Estimates, from a fitted model

Columns: ML-estimated formation enthalpy [eV atom⁻¹]; ML-estimated volume modulus [gigapascals]; ML-estimated melting point [kelvins]; ML-estimated volume per atom [Å³]
La2Sn2S7: -1.45 66 1400 23.0
Nb3Bi4O13Br: -2.06 73 1400 14.76
AlRh2: -0.68 210 1900 13.65
NbCu2: -0.03 170 1400 13.66
La0.99Nd0.01H1.6O0.7: -1.76 70 1500 13.81
CaVC2: -0.32 130 2100 13.06
PmTm6Sc15: -0.11 52 1500 26.5
Cu2Pt3: -0.10 230 1500 13.87
O2N3 (Cmce): 0.29 8 230 14.01
SrCa6Sb2Pb3O18: -2.34 130 1800 13.33
Sn2Se3 (tin sesquiselenide): -0.44 32 930 26.1
K4TmSe3Br13: -1.28 14 760 33.0
Rb2RuF6: -2.56 24 860 16.58
Na3CrO3N: -1.66 41 1100 14.24
SrH5BrO3: -1.55 31 740 11.71
CrF6 (chromium(VI) fluoride): -2.03 11 260 13.44